Ta₃As (P4/nmm), (001) surface | ML-r2SCAN+rVV10 | surface energy: 0.33 J/m^2
Sc3AsSe2 (C2/m), (131) surface | ML-r2SCAN+rVV10 | surface energy: 0.76 J/m^2
BaTmIn₉Pd₁₆ (P4/mmm), (111) surface | ML-r2SCAN | surface energy: 1.11 J/m^2
TiPdAuZn (F-43m), (110) surface | ML-r2SCAN | surface energy: 1.42 J/m^2
MgGaNi (Amm2), (011) surface | ML-r2SCAN | surface energy: 1.31 J/m^2
Ga₂IrO₆ (P4₂/mnm), (110) surface | ML-r2SCAN | surface energy: 0.95 J/m^2
Sc3Mn18Sn19 (P6/mmm), (0001) surface | ML-r2SCAN | surface energy: 0.75 J/m^2
LaZnAu₃ (I4mm), (110) surface | ML-r2SCAN | surface energy: 0.89 J/m^2
Li₆Ca₂Y₂Si₄GeN₁₂ (P-1), (221) surface | ML-r2SCAN | surface energy: 1.33 J/m^2
MgInAg₅Mo₂S₁₁ (Cm), (111) surface | ML-r2SCAN+rVV10 | surface energy: 0.40 J/m^2
YTiSbO₆ (P2₁/c), (10-2) surface | ML-r2SCAN | surface energy: 1.18 J/m^2
CrIrTe (Amm2), (111) surface | ML-r2SCAN+rVV10 | surface energy: 0.86 J/m^2
Ti6MnC6N (R-3), (0001) surface | ML-r2SCAN | surface energy: 2.64 J/m^2
K₂ZnGaSe₃F (Pmn2₁), (010) surface | ML-r2SCAN | surface energy: 0.23 J/m^2
NaLa₃Y₃Al₃S₂Se₁₂ (P3), (11-21) surface | ML-r2SCAN+rVV10 | surface energy: 0.77 J/m^2
Zr₅Ga₄ (Pa-3), (110) surface | ML-r2SCAN | surface energy: 1.75 J/m^2